Estimates, from a fitted model

# ML-estimated band gap [electronvolts]; ML-estimated thermal conductivity [W/mK]
TiSi0.5As0.5Os2 (Fm-3m, #225) | 0.50 10.5
zinc bismuth sulfide ZnBi2S4 | 1.37 0.90
Zr0.97Se1.9S0.1 | 1.12 4.76
Ba3Al1.84Ga0.16S6 | 3.70 0.98
Mn1 O1 S1 Sr1 | 2.37 2.63
NaSnAs0.98P0.02 | 0.66 1.88
NbAg3Se0.2S3.8 | 2.33 0.79
beryllium mercury telluride Be0.9Hg0.1Te | 2.22 6.9
As1 Cu1 Nd1 O10 Rh6 | 0.66 3.28
Cl9 P1 Se1 (Ima2, #46) | 3.03 0.82
Na1 O6 Pb1 Sb3 | 2.80 1.15
Li4EuI6 | 3.19 0.77
cadmium gallium bismuth telluride CdGaBiTe (R3m, #160) | 0.32 2.09
Eu0.04Ba0.96NdCuS3 | 2.21 1.10
cesium hafnium cobalt chloride Cs4Hf2CoCl14 | 3.64 0.71
Lu1 Na4 O24 P5 S4 | 7.26 1.96